ML estimates for materials that may not exist (not first-principles results)

When P63mc ZnO(10-10) on Fd-3m Ge(100), fit 2 is calculated with ML-r²SCAN+rVV10 with HSE06 band edges, the valence-band edge of ZnO above that of Ge is -2.58 eV. When the orthorhombic LaGaO3(110)/hexagonal WS2(0001) interface is calculated with ML-r²SCAN+rVV10 with HSE06 band edges, the valence-band edge of LaGaO3 above that of WS2 is -1.77 eV. We ran ML-r²SCAN+rVV10 with HSE06 band edges on the orthorhombic BaCO3(101)/monoclinic Y2SiO5(10-1) interface and found that its valence-band edge of BaCO3 above that of Y2SiO5 is 0.15 eV. When the orthorhombic GdAlO3(001)/cubic PtP2(100) interface is calculated with ML-r²SCAN+rVV10 with HSE06 band edges (remark: 4f levels left out), the valence-band edge of GdAlO3 above that of PtP2 is -3.04 eV.